Please note that all values here are machine-learned estimates of the indicated method's results, not actual calculations or measurements. Some random noise has been added.

Within estimated r²SCAN+rVV10, the interfacial work of separation for RuAl (110) on Hf-ended SrHfO3 (101) with 1.1e15 atoms/cm² of nitrogen where the two meet (remark: this method failed a lab check: a work of adhesion's change between two substrates) comes to 1.21 J/m².
According to estimated HSE06, the pairing energy (neutral defects, positive if bound) for a S_i-In_Ge pair in zincblende SiGe (F-43m, cubic, alloy with ordered site occupancy) equals 0.59 eV.
If you need the segregation energy for an interstitial lithium atom at the interface that Si (111) forms with Ga (remark: an idealized interface), estimated r2SCAN gives -0.7 eV.
Using estimated r2SCAN, we find that the dopant segregation energy for the Al_i defect at the interface of ErS on SiGe (110) (remark: an idealized interface) is -3.2 eV.
The value we adopt for the estimated r²SCAN+rVV10 interfacial work of separation (both surfaces relaxed, impurity retained by the one that binds it more strongly) of the Mo (110)/Ru-ended RuSi (111) interface after the addition of chromium at 0.38 monolayer coverage (remark: this method has passed no lab check, and failed one on pairs that react) is about 5.06 J/m².
If estimated r²SCAN+rVV10 is used for the Pd (001)/NbN (001) interface after the addition of hydrogen at 1/4 monolayer coverage (remark: this method has passed no lab check, and failed one on pairs that react), the resulting relaxed work of separation (impurity left on the energetically preferred surface) is 2.57 J/m².
Estimated HSE06 defect-pair binding energy for ML WSe2 with the strontium-on-W substitution sitting right next to a single oxygen atom replacing Se (remark: all defects neutral): 1.1 eV.
For Mo (110) on AlPO4 (10-12) with carbon at an areal density of 6.7 nm^-2 where the two meet (remark: not checked against measurements), estimated r2SCAN gives the impurity-modified work of separation as 0.4 J/m².
Modelling Sb (0001) on WO2 (111) with sulfur impurities at 6.4e14 cm⁻² where the two meet (remark: not checked against measurements) with estimated r2SCAN, one finds that the film-substrate work of separation (including relaxation, with the impurity remaining on the surface where it is more stable) is 0.0 J/m².
The binding energy (positive if they attract) (between neutral defects) obtained with estimated HSE06 for a pair made of Na at a substitutional site and interstitial Mn in germanium is 2.2 eV.
What does estimated HSE06 give for the complex binding energy (neutral defects, energy released on pairing) of the Mnᵢ–Zn_Si center in zinc blende SiGe (long-range-ordered alloy)? 1.82 eV.
According to estimated r2SCAN, the work of separation (relaxed separated slabs minus the joined interface, per unit area, with the impurity on its preferred side) for Mo (110) on Na2O (111) with silicon at an areal density of 2.9 nm^-2 where the two meet (remark: not checked against measurements) equals 1.10 J/m².
The estimated HSE06 binding energy (positive if they attract) (between neutral defects) for the La_Ge–Al_i pair in zinc-blende SiGe (alloy in an ordered configuration) is about 2.4 eV.
In this work, the binding energy (positive if they attract) (between neutral defects) for a defect pair of Ge replacing Zn and B replacing Zn in zinc(II) oxide (ZnO) at the estimated HSE06 level is about 0.4 eV.
Note on ML WS2 containing one scandium atom adsorbed on the sheet and zinc on the W sublattice as nearest neighbours: binding energy (cost of moving the two defects far apart, all species neutral) with estimated HSE06 is about 5.0 eV.
In the case of an interface holding boron at 4.2 atoms per nm² between Ru (0001) and O-ended PdCoO2 (0001) (remark: this method has passed no lab check, and failed one on pairs that react), the interfacial work of separation from estimated r²SCAN+rVV10 is 3.7 J/m².
What does estimated r2SCAN give for the work of separation after relaxation of an interface holding chlorine at a coverage of 2/3 ML between Al (111) and B-ended AlB2 (0001) (remark: not checked against measurements)? 0.02 J/m².
